Values estimated by a neural network for materials that may not exist (not first-principles results).

* Y2MgAlZn5InO12 (space group P-1): ML-PBEsol G-modulus 53 GPa
* (100)-oriented V4MgP2BrO16 surface (space group Cmc2_1): ML-RPBE RPBE ΔE_ads(*H) -1.11 eV
* Sc2W4Ga3C3 (space group C2/c), (110) surface: ML-r2SCAN surface energy per unit area 2.03 J/m2
* CuAu (101) coating on YAlO3 (100): ML-r2SCAN+rVV10 with HSE06 band edges n-SBH 3.61 eV
* Co2Si (space group P63/mmc): ML-PBEsol + spin-orbit coupling electron-phonon resistivity at 300 K 35.6 μΩ·cm
* glassy Si–B–O–N (22.2 at.% Si, 20.5 at.% B, 21.8 at.% O and 35.5 at.% N): ML-r2SCAN+rVV10 (remark: a learned potential made the glass) energy of formation -1.58 eV atom⁻¹
* amorphous Fe87Nb13 oxide: ML-r2SCAN with HSE06's shift (remark: a learned potential made the glass; this method failed a lab check) predicted band gap energy by the Tauc method 3.89 eV
* (301)-oriented Ir3VNbMgSb3 surface (space group Cm), from the bulk band edges: ML-HSE06 IP 4.62 eV
* Sn4Pt4Sr3 (space group Immm): ML-r2SCAN Drude plasma frequency 3.84 eV
* ErISn (space group P-62m): ML-r2SCAN (remark: 4f levels left out) predicted band-gap energy 0.00 eV
* Cr3Si on ZnO(0001): ML-r2SCAN interface energy E_int 1.05 J/m2
* CuNaSbO4 (space group Imma): ML-r2SCAN effective mass of electrons 1.34 m_0
* InY2 (space group R-3m): ML-r2SCAN+rVV10 ΔHf -0.43 eV atom⁻¹
* Pa3Ca8PN4O12 (space group Pnma): ML-r2SCAN and HSE06 ε_inf 4.01
* interface of PbTi0.25Ge0.75O3 with NaTaO3, strained to SrTiO3 (001): an ML model of a dielectric-dependent hybrid + spin-orbit coupling (remark: this method failed a lab check) barrier height for holes going from PbTi0.25Ge0.75O3 to NaTaO3 1.21 eV
* AgLaTeSe (space group P2_1/c): ML-r2SCAN and r2SCAN+rVV10 static dielectric constant 19.9
* FeAuS2 (space group Cc), S-site vacancy: ML-DD-RSH-CAM (remark: further charges may be stable) (0/-1) charge transition level above the VBM 1.52 eV
* amorphous S85Ti15 oxynitride with 30% N: ML-r2SCAN (remark: a learned potential made the glass) ΔEf -1.63 eV atom⁻¹
* Sr3Y/amorphous SiO2: ML-r2SCAN (remark: a learned potential made the glass; this method failed a lab check) effective work function 2.91 eV
* Ir-doped Ni at 800 K: ML-r2SCAN grain-boundary segregation free energy ΔG_seg -0.21 eV
* Pd3Mn (space group I4/mmm), one manganese and one palladium atom with their lattice sites swapped, charge: 0: ML-r2SCAN formation energy of a close antisite pair 0.23 eV
* CuLa2Si (space group C2/m): ML-r2SCAN ΔHf -0.50 eV atom⁻¹
* ordered Ba0.5Sr0.5Ni2S3 (space group P4_12_12): ML-r2SCAN r2SCAN high-frequency relative permittivity 7.94
* TlAsS2 (space group R-3m): ML-r2SCAN and r2SCAN+rVV10 static dielectric constant 68